Approximate values from a learned model for possibly hypothetical materials (not first-principles results)

According to ML-DFT-r2SCAN, Ta3Mn on amorphous SiO2 (remark: a learned potential made the glass; this method failed a lab check) has a gate electrode EWF of 4.0 eV. According to ML-r2SCAN+rVV10, amorphous SnO<sub>2</sub>-In<sub>2</sub>O<sub>3</sub>-GeO<sub>2</sub> (molar ratio 70.4:23.5:6.2) (remark: a learned potential made the glass) has a tensile modulus of 118 GPa.